MgCu3Al2 (P6/mmm) was studied in ML-DFT (r2SCAN), where its reflectance dip wavelength equals 566 nm.

YMg2Ir (I4/mmm) was studied in ML-DFT (r2SCAN), where its reflectance dip wavelength equals 487 nm.

Within ML-r2SCAN+rVV10, Ca3LaS4 (Cmmm) is found to have a reflectance dip wavelength of 641 nm.

Y3Ir2CuIn3 (P-62m) was studied in ML-DFT (r2SCAN), where its reflectance dip wavelength equals 518 nm.

Within ML-DFT (r2SCAN), DyCa2Ag (Cmcm) is found to have a reflectance dip wavelength of 532 nm.

Within ML-DFT (r2SCAN), BaZnGa6 (P4/mmm) is found to have a reflectance dip wavelength of 601 nm.

La2PdAu3Zr4 (P-4m2) was studied in ML-DFT (r2SCAN), where its reflectance dip wavelength equals 537 nm.

Within ML-DFT (r2SCAN), CePdMg (P-62m) is found to have a reflectance dip wavelength of 410 nm.

MgAuZn (Pnma) was studied in ML-r2SCAN+rVV10, where its reflectance dip wavelength equals 473 nm.

Within ML-DFT (r2SCAN), Ba3PtAu (C2/m) is found to have a reflectance dip wavelength of 454 nm.

LaVO (I4/mmm) was studied in ML-DFT (r2SCAN), where its reflectance dip wavelength equals 482 nm.

Within ML-DFT (r2SCAN), Hf4B2Cu (R-3m) is found to have a reflectance dip wavelength of 458 nm.

Mn3Rh2Zn (P-3m1) was studied in ML-DFT (r2SCAN), where its reflectance dip wavelength equals 440 nm.

Ti2VZn (P63mc) was studied in ML-DFT (r2SCAN), where its reflectance dip wavelength equals 525 nm.

Sn2Ir3PdRh18 (P63/mmc) was studied in ML-DFT (r2SCAN), where its reflectance dip wavelength equals 470 nm.

Within ML-DFT (r2SCAN), Pd2Zn (I4/mmm) is found to have a reflectance dip wavelength of 483 nm.